# Estimates from a network trained on simulations for known or invented materials (not first-principles results)

When Cs2K2CdSb2 (10-11) (R-3m) is calculated with ML-r²SCAN+rVV10, the surface energy is 0.2 J/m2.
We ran ML-r2SCAN on Na3AlI6 (110) (C2/m) and found that its surface energy is 0.1 J/m2.
We ran ML-r2SCAN on the (100) surface of Cd3Sc2GeS4 (C2/m) and found that its surface energy is 0.4 J/m2.
We ran ML-r2SCAN on the (10-10) surface of FeAlF6 (P-31c) and found that its surface energy is 0.8 J/m2.
We ran ML-r2SCAN on Ca3Au4Ga4 (130) (Immm) and found that its surface energy is 0.8 J/m2.
We ran ML-r2SCAN on the (111) surface of SrCu6O8 (Fm-3m) and found that its surface energy is 0.7 J/m2.
We ran ML-r2SCAN on CoRh3Bi8 (11-1) (P1) and found that its surface energy is 0.7 J/m2.
We ran ML-r²SCAN+rVV10 on NaMn2F12 (101) (P-1) and found that its surface energy is 0.2 J/m2.